# Estimates from a network trained on simulations (not calculations)

formula, symmetry, theory, magnon bandwidth [meV]
Y3Zr4MnFe8Co4, "I4/m, No. 87", ML-r²SCAN, 516